Machine-learning estimates, not calculations

ML-HSE06 hybrid DFT run on hafnium zirconate (HfZrO4) [Pc], Te on the O site paired with the Hf self-interstitial, an ordered alloy finished: pairing energy (neutral pair from neutral constituents, energy cost of separating the pair) = 0.79 eV
ML-estimated HSE06 hybrid DFT run on bixbyite yttrium sesquioxide, vacancy-assisted diffusion of substitutional Mn on Y sites, charge state -2 finished: migration barrier = 2.57 eV
ML-estimated HSE06 hybrid DFT run on 2H-moly disulfide, Re on the Mo site paired with W on the Mo site finished: pairing energy (neutral pair from neutral constituents, energy cost of separating the pair) = -0.17 eV
ML-estimated HSE06 hybrid DFT run on 4H-carborundum [P63mc], As on the Si site paired with a Be interstitial finished: pairing energy (p-type limit, EF = Ev, energy cost of separating the pair) = -1.09 eV
surrogate r2SCAN meta-GGA run on hexagonal lanthanum sesquioxide, I_i migration, charge state -1 finished: migration barrier = 0.97 eV
ML-HSE06 hybrid DFT run on zirconium(IV) silicate (ZrSiO4) [I41/amd], Fe interstitial paired with a H interstitial (remark: shallow levels aren't counted) finished: transition level ε(2+/1+) measured down from the CBM = 2.97 eV
surrogate r2SCAN meta-GGA run on Ge [Fd-3m], vanadium migration by the vacancy mechanism, diamond-cubic, on Ge's site, paired with a vacancy of Ge, charge +1 finished: migration barrier = 1.41 eV
ML-estimated r2SCAN meta-GGA run on zinc blende indium monophosphide, N_i migration, charge state -1 finished: migration barrier = 1.58 eV
ML-HSE06 hybrid DFT run on wurtzite aluminium nitride, Ca on the Al site paired with Nb on the Al site finished: pairing energy (n-type limit, EF = Ec, energy cost of separating the pair) = -0.12 eV
ML-estimated HSE06 hybrid DFT run on α-quartz SiO2 [P3221], Na on Si's site next to a vacancy of O (remark: shallow levels aren't counted) finished: transition level ε(3+/1+) measured from the VBM = 0.05 eV
ML-HSE06 hybrid DFT run on baddeleyite-type hafnium(IV) oxide, Ba on the Hf site paired with a N interstitial finished: pairing energy (Fermi level at the host's own trapped hole's level, energy cost of separating the pair) = 0.54 eV
ML-predicted HSE06 hybrid DFT run on corundum (aluminum(III) oxide), Mn on the Al site paired with a N interstitial (remark: shallow levels aren't counted) finished: transition level ε(0/1−) measured from the VBM = 3.57 eV
estimated HSE06 hybrid DFT run on tetragonal strontium titanium trioxide [I4/mcm], Be on the Sr site paired with a F interstitial finished: pairing energy (Be_Sr^1+ + F_i^0 ⇌ (Be_Sr-F_i)^1+, energy cost of separating the pair) = 0.65 eV
ML-HSE06 hybrid DFT run on rhombohedral lanthanum aluminium oxide [R-3c], Ca on the La site paired with Ti on the Al site finished: pairing energy (Ca_La^1- + Ti_Al^0 ⇌ (Ca_La-Ti_Al)^1-, energy cost of separating the pair) = 0.06 eV
ML-predicted r2SCAN meta-GGA run on ZnSe [F-43m], Ge migration by the interstitial mechanism, zinc-blende, charge +4 finished: migration barrier = 1.66 eV
ML-predicted r2SCAN meta-GGA run on β-trisilicon tetranitride, Ti_i migration, charge state 0 finished: migration barrier = 0.66 eV
ML-r2SCAN meta-GGA run on zinc blende ZnTe, C_i migration, charge state 0 finished: migration barrier = 0.59 eV
ML-HSE06 hybrid DFT run on sinoite (disilicon dinitride oxide), Ti on the Si site paired with a H interstitial finished: pairing energy (Ti_Si^1- + H_i^1- ⇌ (Ti_Si-H_i)^2-, energy cost of separating the pair) = -0.16 eV
ML-r2SCAN meta-GGA run on ZnO [P63mc], Au migration by the interstitial mechanism, wurtzite, charge +3 finished: migration barrier = 1.28 eV
surrogate HSE06 hybrid DFT run on beta-gallium sesquioxide, Zn on the Ga site paired with a K interstitial finished: pairing energy (neutral pair from neutral constituents, energy cost of separating the pair) = 3.93 eV
ML-predicted HSE06 hybrid DFT run on bixbyite diindium trioxide, C on the In site paired with W on the In site finished: pairing energy (neutral pair from neutral constituents, energy cost of separating the pair) = 0.89 eV
ML-HSE06 hybrid DFT run on hafnon (hafnium(IV) silicate), C on the Hf site paired with Ga on the Si site (remark: shallow levels aren't counted) finished: transition level ε(2+/1+) measured from the VBM = 0.54 eV
surrogate HSE06 hybrid DFT run on cubic boron monoarsenide, Ge on the B site paired with a H interstitial (remark: shallow levels aren't counted) finished: transition level ε(2+/1+) measured from the VBM = 0.16 eV
ML-HSE06 hybrid DFT run on monoclinic zirconium(IV) oxide [P21/c], Cr interstitial paired with a N interstitial finished: pairing energy (neutral pair from neutral constituents, energy cost of separating the pair) = 2.48 eV